Formula  Symmetry  System  Theory  Remark  Result
tantalum ditelluride/gallium antimonide (110) interface  -  -  ML-r2SCAN meta-GGA  -  interface energy 0.63 J/m²
monoclinic TlLaW₂O₈  P2  -  ML-r2SCAN and HSE06  -  static dielectric constant 18.9
tetragonal Ge₇Ga  I4/mmm  (112) slab  ML-r2SCAN meta-GGA  -  surface energy 0.93 J/m²
niobium diboride/4H-SiC (0001) interface  -  -  ML-r2SCAN meta-GGA  -  interface energy 1.36 J/m²
Al2SiSe  P-4m2  -  ML-r2SCAN meta-GGA  -  electronic permittivity by r2SCAN 8.9
cubic WMo  Pm-3m  (211) slab  ML-r2SCAN meta-GGA  -  work function 4.17 eV
OsTa on amorphous Al2O3 with 2 O/nm² between them  -  -  ML-r2SCAN meta-GGA  a learned potential made the glass; this method failed a lab check  effective work function 4.26 eV
amorphous Si59Al22Cu11B8 oxide  -  -  ML-r2SCAN+rVV10  a learned potential made the glass  Young's modulus 69 GPa